Values estimated by a neural network for possibly hypothetical materials

- amorphous Ni73Sc27 oxide: ML-r²SCAN+rVV10 (remark: a learned potential made the glass) Young's modulus (Y) 115 GPa
- a-Si0.93Ge0.07O2: ML-r²SCAN+rVV10 (remark: a learned potential made the glass) Young's modulus (Y) 66 GPa
- Co0.6Fe0.22Al0.11B0.07 amorphous alloy: ML-DFT (r2SCAN) (remark: a learned potential made the glass; the modulus is about 15% above a fully relaxed glass's) Young's modulus (Y) 156 GPa
- a-Sb0.15Te0.17Se0.68: ML-r²SCAN+rVV10 (remark: a learned potential made the glass) Young's modulus (Y) 16.6 GPa
- amorphous Al61Hf29Si10 oxynitride with 17% N: ML-r²SCAN+rVV10 (remark: a learned potential made the glass) Young's modulus (Y) 156 GPa
- Fe0.71Hf0.08P0.21 amorphous alloy: ML-DFT (r2SCAN) (remark: a learned potential made the glass; the modulus is about 15% above a fully relaxed glass's) Young's modulus (Y) 146 GPa
- a-Ge0.06Si0.1Sb0.29Se0.55: ML-r²SCAN+rVV10 (remark: a learned potential made the glass) Young's modulus (Y) 17.8 GPa
- Co0.35Ni0.3Fe0.16B0.19 amorphous alloy: ML-DFT (r2SCAN) (remark: a learned potential made the glass; the modulus is about 15% above a fully relaxed glass's) Young's modulus (Y) 157 GPa
- a-Ti0.78Nb0.11La0.11O2: ML-r²SCAN+rVV10 (remark: a learned potential made the glass) Young's modulus (Y) 113 GPa
- amorphous hafnium aluminum oxynitride (Al/(Hf+Al) = 0.06, N/(N+O) = 0.47): ML-r²SCAN+rVV10 (remark: a learned potential made the glass) Young's modulus (Y) 167 GPa
- a-Al0.4Ta0.38Si0.22O1.99: ML-r²SCAN+rVV10 (remark: a learned potential made the glass) Young's modulus (Y) 92 GPa
- amorphous Si15Sb14Sn9Te62: ML-r²SCAN+rVV10 (remark: a learned potential made the glass) Young's modulus (Y) 19.2 GPa
- amorphous Fe29Nb27La25Y19 oxide: ML-r²SCAN+rVV10 (remark: a learned potential made the glass) Young's modulus (Y) 90 GPa
- a-Sb0.24Se0.24S0.52: ML-r²SCAN+rVV10 (remark: a learned potential made the glass) Young's modulus (Y) 17.0 GPa
- a-Si0.64Ba0.28Al0.08O1.68: ML-r²SCAN+rVV10 (remark: a learned potential made the glass) Young's modulus (Y) 57 GPa
- amorphous zinc niobium oxynitride (Nb/(Zn+Nb) = 0.17, N/(N+O) = 0.18): ML-r²SCAN+rVV10 (remark: a learned potential made the glass) Young's modulus (Y) 93 GPa
- amorphous Zr50La41Mo9 oxide: ML-r²SCAN+rVV10 (remark: a learned potential made the glass) Young's modulus (Y) 101 GPa
- a-Si–N (68 at.% Si and 32 at.% N, density 2.099 g/cm³): ML-r²SCAN+rVV10 (remark: a learned potential made the glass) Young's modulus (Y) 109 GPa
- amorphous In62Si24Al14 oxide: ML-r²SCAN+rVV10 (remark: a learned potential made the glass) Young's modulus (Y) 99 GPa
- a-Al0.04Si0.21C0.65H0.1 (density 2.203 g/cm³): ML-r²SCAN+rVV10 (remark: a learned potential made the glass) Young's modulus (Y) 168 GPa
- a-Ge0.59Se0.22S0.19: ML-r²SCAN+rVV10 (remark: a learned potential made the glass) Young's modulus (Y) 43.4 GPa
- amorphous aluminum yttrium oxynitride (Y/(Al+Y) = 0.23, N/(N+O) = 0.28): ML-r²SCAN+rVV10 (remark: a learned potential made the glass) Young's modulus (Y) 151 GPa
- a-Al0.36Si0.33N0.31 (density 2.446 g/cm³): ML-r²SCAN+rVV10 (remark: a learned potential made the glass) Young's modulus (Y) 181 GPa
- amorphous C58Si42 at 1.859 g/cm³: ML-r²SCAN+rVV10 (remark: a learned potential made the glass) Young's modulus (Y) 120 GPa